The following values are all machine-learning estimates of the named functional's results, rather than calculations or measurements. Some random noise has been added.

The table lists the ML-estimated r2SCAN work of separation (relaxed separated slabs minus the joined interface, per unit area, with the impurity on its preferred side) for a layer of Pt3Sn(111) on a substrate of rock salt-type TiC(001) with an amount of O equivalent to 2/3 ML sandwiched between them (remark: not checked against measurements) as 0.01 J/m².
The value we adopt for the ML-estimated r2SCAN relaxed separation work of La(111) bonded to fluorite-type CaF2(110) with 8.8e14 Zr atoms per square centimetre in between (remark: not checked against measurements) is 1.3 J/m2.
The pair binding energy (neutral charge states, negative if unbound) that ML-estimated HSE06 assigns to Mg on the Si sublattice immediately neighbouring the Cd_Si substitutional defect in SiGe is 0.5 eV.
Next is silicon with interstitial Mo sitting right next to one Fe atom in an interstitial position, where ML-estimated HSE06 puts the pair dissociation energy (energy needed to split the neutral pair into isolated neutral defects) at 1.4 eV.
Estimated attachment energy (one extra neutral interstitial joining a neutral cluster, positive if bound) for the As2V complex in silicon with an interstitial Cr atom attached (ML-estimated HSE06): about 2.7 eV.
If ML-estimated HSE06 is used for a vacancy whose nearest neighbours include one In and three Se in Si (Fd-3m), the resulting total complex binding energy (summed formation energies of the neutral constituents minus that of the neutral cluster) is 8.82 eV.
When Sb substituting for O in the first coordination shell of the Na_i defect in rock-salt MgO is treated with ML-estimated HSE06, the neutral complex binding energy is 5.5 eV.
For a system consisting of substitutional Be on the Si site at the buried interface of Hf3Si2-covered Si(001) (remark: an idealized interface), the ML-estimated r2SCAN bulk-to-interface segregation energy is -2.2 eV.
The ML-estimated r2SCAN+rVV10 functional places the separation energy per unit area (after relaxation, impurity kept on the side that minimizes the energy) for Zn(0001) in contact with Ti-ended 211 MAX-type Ti2AlC(0001) across an interface containing an amount of N equivalent to 0.78 ML (remark: this method has passed no lab check, and failed one on pairs that react) at about 1.9 J/m².
As for substitutional As at the buried interface of Ni2P-covered Ge(001) (remark: an idealized interface), the bulk-to-interface segregation energy with ML-estimated r2SCAN comes out at -1.0 eV.
Question: For Ni(111) bonded to ZnTiO3(0001) (ilmenite structure) with Cr at an areal density of 4.5 nm^-2 in between (remark: not checked against measurements), what is the work of separation (relaxed, with the impurity staying on whichever surface gives the lower energy) in ML-estimated r2SCAN? Answer: 2.01 J/m².
The entry for interstitial Li at the interface that Si(001) forms with amorphous Hf2La2O7 (remark: an idealized interface; a learned potential made the glass) records the ML-estimated r2SCAN segregation energy (energy change on moving the dopant from inside the semiconductor to its most stable interface site) as about -1.90 eV.
If you need the pair binding strength (energy by which the neutral pair lies below its separate neutral constituents) for the first-neighbour pair formed by the Ni_i defect and B substituting for Hf in monoclinic HfO2, ML-estimated HSE06 gives about 5.75 eV.
Here the segregation energy (negative when the best interface site is more stable than a site inside the semiconductor) for a single Cl interstitial at the buried interface of TaCr2 (relaxed from COD 1527318)-covered Si(111) (remark: an idealized interface) is given by ML-estimated r2SCAN as -2.24 eV.
For one S atom in an interstitial position added to a vacancy whose nearest neighbours include one B in germanium, we find the ML-estimated HSE06 attachment energy (one extra neutral interstitial joining a neutral cluster, positive if bound) to be 3.9 eV.
Entry for a vacant Ge site directly beside one S atom in place of a host Ge atom in SiGe (F-43m): ML-estimated HSE06 pair dissociation energy (energy needed to split the neutral pair into isolated neutral defects) = 2.5 eV.
With the ML-estimated HSE06 functional, the capture energy (drop in energy on adding one neutral interstitial to the neutral cluster) for interstitial Pd bound to a vacancy decorated with two Bi on adjacent substitutional sites in germanium works out to 1.8 eV.
The predicted relaxed adhesion energy (work per area to split the interface, minimized over which surface keeps the impurity) for the interface between NiAl(110) and YOF(0001) (rhombohedral oxyfluoride structure) containing 6.0e14 Cl atoms per square centimetre (remark: this method failed a lab check: a work of adhesion's change between two substrates), using ML-estimated r2SCAN+rVV10, is about 0.4 J/m2.
